Estimates, from a fitted model

The ML-estimated Debye θ of Ti3CdB2 is close to 600 kelvins.